{"compound": "BaBON", "space_group": "P2₁/c", "system": "point defect P(N)", "method": "an ML model of the study of a defect (r²SCAN, against HSE06's band edges)", "remark": "further charges may be stable", "defect formation energy E_f (E_F at midgap, most favorable chemical potentials) [eV]": 2.34}
{"compound": "In0.5625Ga0.4375P/Si0.125Ge0.875 on InP(110)", "method": "ML-HSE06 + SOC", "remark": "this method failed a lab check", "conduction-band edge of Si₀.₁₂₅Ge₀.₈₇₅ above that of In₀.₅₆₂₅Ga₀.₄₃₇₅P [eV]": -0.30}
{"compound": "(1 1 0) CaAu₄Sn surface", "space_group": "F4̄3m", "method": "ML-DFT (r2SCAN)", "vacuum work function [eV]": 4.24}
{"compound": "melt-quenched amorphous aluminum silicon oxynitride (Si/(Al+Si) = 0.4, N/(N+O) = 0.39)", "method": "ML-DFT (r2SCAN)", "remark": "a learned potential made the glass", "energy of formation (E_form) [eV/atom]": -2.24}
{"compound": "Ti₂CO₂ MXene", "system": "point defect N(C)", "method": "ML-DD-RSH-CAM", "remark": "further charges may be stable", "(0/-) defect level above the top of the valence band [eV]": 1.38}
{"compound": "RbI(100) deposited on ZnSnF₆(112̄0)", "method": "ML-r²SCAN+rVV10 with HSE06 band edges", "valence-band edge of RbI above that of ZnSnF₆ [eV]": 4.61}
{"compound": "BAs(001)–Ti₂N interface", "method": "ML-r²SCAN with HSE06 band edges", "remark": "this method failed a lab check", "Schottky barrier to the conduction band [eV]": 1.25}
{"compound": "(1 1 0) TiPN₃ surface", "space_group": "Pmn2₁", "method": "ML-r²SCAN+rVV10", "VBM depth below vacuum [eV]": 6.50}
{"compound": "Cu3PS4", "space_group": "Pmn21", "system": "As on S's site, in the growth that favours it most", "method": "ML-r²SCAN with HSE06 band edges", "remark": "further charges may be stable", "defect formation energy at mid-gap [eV]": 0.76}
{"compound": "(1 1 1) Sc₃InTe surface", "space_group": "Pnma", "method": "ML-r²SCAN+rVV10", "specific surface energy [J/m²]": 1.19}
{"compound": "(0 2 3) CaYAg₃ surface", "space_group": "Cmcm", "method": "ML-DFT (r2SCAN)", "r2SCAN-calculated hydrogen adsorption energy ΔE_H [eV]": -0.64}
{"compound": "Rb4LaDy3Te8", "space_group": "R-3m", "system": "Dy and La on each other's sites, charge: 0", "method": "ML-r²SCAN+rVV10", "formation energy of a close antisite pair [eV]": -0.06}
{"compound": "TaN-terminated Ta₂N(112̄1) with an AgMg(110) overlayer", "method": "ML-r²SCAN+rVV10", "remark": "this method failed a lab check", "ideal work of separation (W_sep) [J/m²]": 2.46}
{"compound": "Sn2O5", "space_group": "P21/c", "method": "ML-hybrid DFT (HSE06)", "estimated band gap E_g [eV]": 2.59}
{"compound": "Fm-3m ScSe(100) on Im-3m Ta(100)", "method": "ML-r²SCAN+rVV10", "remark": "this method failed a lab check", "separation work [J/m²]": 2.14}
{"compound": "HfZrNi₄As₄Pd₄", "space_group": "C2", "method": "ML-DFT (r2SCAN)", "average linear thermal expansivity at T = 300 K [ppm/K]": 11.9}
{"compound": "RbCdBrF₂", "space_group": "P4/mbm", "method": "ML-DD-RSH-CAM with spin-orbit coupling", "estimated band gap E_g [eV]": 6.08}
{"compound": "AgMn6O4(AsO4)4", "space_group": "P-1", "method": "ML-DFT (r2SCAN)", "effective mass of holes [m_0]": 4.4}
{"compound": "(0 1 0) Sr₃Ti₂O₇ surface", "space_group": "Ccce", "method": "ML-DFT (r2SCAN)", "specific surface energy [J/m²]": 0.71}
{"compound": "NbZn₃In₃", "space_group": "R3̄m", "method": "ML-DFT (r2SCAN)", "bulk modulus K [GPa]": 86}
{"compound": "TiO2-terminated SrTiO₃(001) with a V(110) overlayer", "method": "ML-r²SCAN+rVV10 with HSE06 band edges", "Schottky barrier to the conduction band [eV]": -0.01}
{"compound": "amorphous SiO₂/HfO₂ gate stack with 50% Gd–50% Y oxide dipole layer", "method": "ML-DFT (r2SCAN)", "remark": "a learned potential made the glass; this method failed a lab check; the HfO2 is largely crystalline", "ΔV_T [V]": -0.425}
{"compound": "BeTe(001)–K interface", "method": "ML-DFT (r2SCAN)", "specific interface energy γ_i [J/m²]": -1.58}
{"compound": "NaHgAs", "space_group": "P6₃/mmc", "method": "ML-DFT (r2SCAN)", "E_f [eV/atom]": -0.33}